ML-DFT (r2SCAN) predicts that CuNiZrSc [F-43m] has an absorptive part of the interband relative permittivity at 1.25 eV of 14.4.
ML-DFT (r2SCAN) predicts that Ir2Ag5Cu [Pbam] has an absorptive part of the interband relative permittivity at 1.25 eV of 34.6.
ML-DFT (r2SCAN) gives PtRuZnAl [Pmmm] an absorptive part of the interband relative permittivity at 1.25 eV of 14.1.
ML-DFT (r2SCAN) gives In6Mg5 [Immm] an absorptive part of the interband relative permittivity at 1.25 eV of 33.5.